A fitted model's guesses for materials that may not exist.

We ran ML-r2SCAN+U on Ti3IrTe2O12 in Cmm2 and found that its E_f is -2.18 eV atom⁻¹.
We ran ML-r2SCAN meta-GGA on VRh3In2(110) in P4/mmm and found that its r2SCAN Ead(CH3) is 0.32 eV.
When Y5Sn3 on β-Ga2O3(-201) is calculated with ML-r2SCAN with HSE06 band edges (remark: this method failed a lab check), the Schottky barrier to the conduction band is -0.20 eV.
We ran ML-r2SCAN+rVV10 on amorphous Al53Mo37Si10 oxide (remark: a learned potential made the glass) and found that its E is 80 GPa.
When AuScSeS in P3m1 is calculated with ML-r2SCAN and r2SCAN+rVV10, the static dielectric constant κ is 17.2.
We ran ML-HSE06 hybrid DFT on Ge-site Cr (Cr_Ge) in LiGaGe2As4 in I-42m (remark: further charges may be stable) and found that its (0/-) acceptor level above the valence band is 0.23 eV.
When the LaAl0.5Sc0.5O3/Ba0.5Ca0.5Sn0.75Ge0.25O3 interface on PbHf0.5Ge0.5O3(001) is calculated with an ML model of a dielectric-dependent hybrid + SOC (remark: this method failed a lab check), the valence band offset Ev(first layer) − Ev(second layer) is 0.60 eV.
When HfRuZrGa(311) in F-43m is calculated with ML-r2SCAN meta-GGA, the work function is 3.68 eV.
When Mg6ZnAlSbTe7 in Pma2 is calculated with ML-r2SCAN+rVV10, the shear elastic modulus is 15.8 GPa.
When Pt5Ga3 on GaN(10-10) is calculated with ML-r2SCAN with HSE06 band edges (remark: this method failed a lab check), the Schottky barrier to the conduction band is 1.14 eV.
When ZrTi8GaIr in C2/m is calculated with ML-r2SCAN meta-GGA, the E_f is -0.31 eV atom⁻¹.
We ran ML-r2SCAN meta-GGA on Pt3Ru on amorphous HfSiO4 with 4.5 O/nm² between them (remark: a learned potential made the glass) and found that its unrelaxed Wad is 1.18 J m⁻².
When Mg4Se3S in Pm-3m (at 300 K) is calculated with ML-r2SCAN+rVV10, the κ_lat without phonon-isotope scattering is 8.2 W m-1 K-1.
We ran ML-HSE06 hybrid DFT on Na3MgCd2Fe2SbO12 in C2/c and found that its predicted bandgap energy is 1.99 eV.
We ran ML-r2SCAN meta-GGA on a Ti3Nb electrode on a-Al2O3, with 4.5 O/nm² at the interface (remark: a learned potential made the glass) and found that its unrelaxed Wad is 2.85 J m⁻².
When amorphous SiLaOxNy (Si:La = 82:18, O:N = 75:25) is calculated with ML-r2SCAN meta-GGA (remark: a learned potential made the glass), the zero-frequency dielectric constant is 8.6.